README: all listed values are machine-learned estimates of what the stated method would give and should not be cited as calculations or measurements. Some random noise has been added.

Checked the surrogate HSE06 complex binding energy (sum of the two neutral formation energies minus that of the neutral pair) for the first-neighbour pair formed by substitutional Bi on the N site and an extra Cr atom between lattice sites in wurtzite AlN and got 0.9 eV.
In the surrogate r2SCAN description of TaRu on Si(111) with interstitial Al at the interface (remark: an idealized interface), the interface segregation energy (referenced to the dopant inside the semiconductor, negative if the best interface site attracts it) is about -2.2 eV.
For the best-site segregation energy for substitutional C on the Si site at the Si(110) face beneath a layer of Hf2Ga3 (remark: an idealized interface), the surrogate r2SCAN value is -1.30 eV.
Turning to the 1NN complex of the B_i defect with a single Br atom replacing Se in ZnSe (F-43m), the surrogate HSE06 neutral-pair binding energy amounts to 0.9 eV.
The surrogate r2SCAN+rVV10 result for the work of adhesion (energy per area to part the interface into relaxed surfaces, leaving the impurity where the energy is lower) of a layer of CuAu(101) on a substrate of 4H-type SiC(11-20) with a sheet density of 9.3e14 C atoms per cm² sandwiched between them (remark: this method failed its lab check) is 1.12 J/m².
